Machine-learning estimates for known or invented materials (not simulated directly):

Q: What does ML-r2SCAN+rVV10 give for amorphous Ta52Al45In3 oxide (remark: a learned potential made the glass)?
A: The energy of formation is -3.06 eV atom⁻¹.

Q: What does an ML model of a dielectric-dependent hybrid + SOC give for the La0.5Y0.5Al0.25Sc0.75O3–PbSnO3 heterointerface, coherently strained to (001)-oriented KTaO3 (remark: this method failed a lab check)?
A: The barrier height for holes going from the first layer to the second layer is -0.54 eV.

Q: What does ML-r²SCAN give for CrNi15Ge4 (space group P4/mmm)?
A: The electron-phonon resistivity at 300 K is 54 uOhm cm.

Q: What does ML-r2SCAN+rVV10 give for amorphous Si35As33Sb4Se28 (remark: a learned potential made the glass)?
A: The E-modulus is 32.6 GPa.

Q: What does ML-r2SCAN+rVV10 with HSE06 band edges give for B2 TiTc (100) on cubic CdSe (110) (remark: this method failed a lab check)?
A: The n-type barrier height is -0.19 eV.

Task: estimate the ML-r2SCAN+U result for Li6MnCl8 (space group Fm-3m) (remark: without LO-TO splitting).
Answer: top zone-centre optical mode 345 cm^-1

Task: estimate the ML-r2SCAN+rVV10 result for hexagonal Ti2InN (0001) on tetragonal InGaAs2 (001) [zincblende (100)] (remark: this method failed a lab check).
Answer: work per unit area to separate the interface into two free surfaces 3.03 J/m^2

Task: estimate the ML-r²SCAN result for V2W7C5N5 (space group Imm2).
Answer: modulus of elasticity in shear 249 GPa

Q: What does ML-r2SCAN+rVV10 with HSE06 band edges give for Ho on Mg's site in Ca2MgAs2 (space group Cmc21) (remark: further charges may be stable; 4f levels left out)?
A: The acceptor level (0/-) above E_v is 1.94 eV.

Task: estimate the ML-HSE06 + SOC result for the Hg0.25Mg0.75S0.0625Se0.9375–In0.5Al0.4375Ga0.0625P0.8125Sb0.1875 heterointerface, coherently strained to (110)-oriented Zn0.1875Mg0.8125Se (remark: this method failed a lab check).
Answer: barrier height for electrons going from the first layer to the second layer 0.43 eV

Q: What does ML-HSE give for the (01-12) facet of NASICON NaTi2(PO4)3 (from the bulk band edges)?
A: The ionization potential (IP) is 9.58 eV.

Task: estimate the ML-r2SCAN with HSE06 band edges result for the C_Sn defect in CsRbSnTe2Se (space group C2/m) (in the growth that favours it most) (remark: further charges may be stable).
Answer: defect formation enthalpy with the Fermi energy at midgap 3.07 eV

Task: estimate the ML-r²SCAN result for the (10-10) facet of Zr2Ni3As (space group P6_3/mmc).
Answer: r2SCAN-calculated hydrogen adsorption energy ΔE_H -1.11 eV

Q: What does ML-r²SCAN give for La2TiLi7 (space group P4mm)?
A: The plasma energy is 2.14 eV.

Task: estimate the ML-r²SCAN result for W2Fe (space group C2/m).
Answer: compression modulus 263 GPa

Task: estimate the ML-r²SCAN result for the (10-11) facet of SrRu6Zn4 (space group P-6m2).
Answer: E_surf 1.63 J/m^2